* CaZnOS [Pm]: ML-r²SCAN shifted to the HSE06 gap birefringence Δn at long wavelengths 0.107
* Fe9CuSe7O25 [P3121]: ML-r²SCAN+U shifted to the HSE06 gap birefringence Δn at long wavelengths 0.078
* LiGd2OsO6 [P21/c]: ML-r²SCAN shifted to the HSE06 gap birefringence Δn at long wavelengths 0.072
* MnBr₂·4H₂O [#14]: ML-r²SCAN+U shifted to the HSE06 gap birefringence Δn at long wavelengths 0.051
* Rb₂CdBr₂F₂ [#139]: ML-r²SCAN+rVV10 shifted to the HSE06 gap birefringence Δn at long wavelengths 0.080
* Cs₂LaRhS₄ [#164]: ML-r²SCAN+rVV10 shifted to the HSE06 gap birefringence Δn at long wavelengths 0.32
* Bi₄SnO₇ [#11]: ML-r²SCAN+rVV10 shifted to the HSE06 gap birefringence Δn at long wavelengths 0.117
* Cs₂VIn₆ [#12]: ML-r²SCAN+U+rVV10 shifted to the HSE06 gap birefringence Δn at long wavelengths 0.49
* CsIF₂ [#194]: ML-r²SCAN shifted to the HSE06 gap birefringence Δn at long wavelengths 0.197
* ThZrN₂Se [#11]: ML-r²SCAN shifted to the HSE06 gap birefringence Δn at long wavelengths 0.164
* Ba₃(BH₄)₃(BO₃) [#36]: ML-r²SCAN shifted to the HSE06 gap birefringence Δn at long wavelengths 0.0129
* LiPrBr₄ [#12]: ML-r²SCAN+rVV10 shifted to the HSE06 gap birefringence Δn at long wavelengths 0.074
* Na₂MnBr₂F₂ [#187]: ML-r²SCAN+U+rVV10 shifted to the HSE06 gap birefringence Δn at long wavelengths 0.069
* SrMg₂VAsO₈ [#142]: ML-r²SCAN shifted to the HSE06 gap birefringence Δn at long wavelengths 0.028
* Gd₂BiF₁₁ [#72]: ML-r²SCAN shifted to the HSE06 gap birefringence Δn at long wavelengths 0.040
* Sc16Te21Se3 [P-1]: ML-r²SCAN shifted to the HSE06 gap birefringence Δn at long wavelengths 0.104
* NaB3O2(SbO4)2 [P1]: ML-r²SCAN shifted to the HSE06 gap birefringence Δn at long wavelengths 0.056
* BaAu₂Te₂Se₆ [#20]: ML-r²SCAN+rVV10 shifted to the HSE06 gap birefringence Δn at long wavelengths 0.61
* Y₃Ca₂Sb₃O₁₄ [#166]: ML-r²SCAN shifted to the HSE06 gap birefringence Δn at long wavelengths 0.0081
* K₂ZnGeSe₄ [#121]: ML-r²SCAN+rVV10 shifted to the HSE06 gap birefringence Δn at long wavelengths 0.217
* SrAl₂Ge₂O₈ [#15]: ML-r²SCAN shifted to the HSE06 gap birefringence Δn at long wavelengths 0.0152
* Ag3Y3SiS8 [R-3m]: ML-r²SCAN shifted to the HSE06 gap birefringence Δn at long wavelengths 0.069
* CsAgSSn₃ [#14]: ML-r²SCAN+rVV10 shifted to the HSE06 gap birefringence Δn at long wavelengths 0.70
* SrCrOSe [#36]: ML-r²SCAN shifted to the HSE06 gap birefringence Δn at long wavelengths 0.214
* CsH₂PO₄ [#14]: ML-r²SCAN shifted to the HSE06 gap birefringence Δn at long wavelengths 0.031
* AgBO2 [Cc]: ML-r²SCAN+rVV10 shifted to the HSE06 gap birefringence Δn at long wavelengths 0.114
* MgVPO₆ [#163]: ML-r²SCAN shifted to the HSE06 gap birefringence Δn at long wavelengths 0.228
* C₇K₅YO₇S [#2]: ML-r²SCAN+rVV10 shifted to the HSE06 gap birefringence Δn at long wavelengths 0.186
* NiSiO₃ [#1]: ML-r²SCAN+U shifted to the HSE06 gap birefringence Δn at long wavelengths 0.033
* CaMgCo₂F₈ [#65]: ML-r²SCAN+U shifted to the HSE06 gap birefringence Δn at long wavelengths 0.030
* GePAu₃Se₅ [#2]: ML-r²SCAN+rVV10 shifted to the HSE06 gap birefringence Δn at long wavelengths 0.33
* Ac₂MgVO₆ [#148]: ML-r²SCAN+U shifted to the HSE06 gap birefringence Δn at long wavelengths 0.032